These calculated values have been blurred a little, so none is exact.

Question: For SiO2(110) (rutile structure) covered by Os(0001), what is the electron barrier height in approximate r²SCAN+rVV10 with HSE06 band edges? Answer: 4.17 eV.
For Sc0.8Ba0.2O1.4/InSb (remark: a learned potential made the glass; this method failed its lab check), the electron barrier from InSb into Sc0.8Ba0.2O1.4 expected from approximate r²SCAN with hybrid band edges is 2.9 eV.
In approximate r²SCAN with HSE06 band edges, the electron barrier height associated with the SiGe(110)/LaS interface (remark: this method failed its lab check) is about 1.20 eV.
Based on approximate r²SCAN+rVV10 with HSE06 band edges, the electron barrier height for cubic ZrB12(100) deposited on tetragonal SnO(001) (remark: this method failed a lab check: a barrier's change between two metals on one substrate) is estimated at -0.2 eV.
With approximate r²SCAN with HSE06 band edges, the electron barrier height for the ZnO(0001)/Pd2Ga interface (remark: this method failed its lab check) is -0.67 eV.
At the approximate r²SCAN+rVV10 with HSE06 band edges level, the electron barrier height for bct In(001) deposited on wurtzite-kesterite Ag2ZnSiS4(010) (remark: this method failed a lab check: a barrier's change between two metals on one substrate) is about 1.39 eV.
For P-6m2 WN(10-10) on Fm-3m SrF2(111) (remark: this method failed a lab check: a barrier's change between two metals on one substrate), the approximate r²SCAN+rVV10 with HSE06 band edges electron barrier height is 3.3 eV.
For cubic TbHg(100) deposited on cubic ZnAl2O4(100) (remark: this method failed a lab check: a barrier's change between two metals on one substrate; 4f levels left out), the electron barrier height expected from approximate r²SCAN+rVV10 with HSE06 band edges is about 2.06 eV.
We report the approximate r²SCAN with HSE06 band edges electron barrier height for the BAs(110)/MoSi2 interface (remark: this method failed a lab check: a barrier's change between two contacts on one III–V crystal; this method failed a lab check: a barrier's change between two nitrides or other such compounds on Si or Ge) as 2.02 eV.
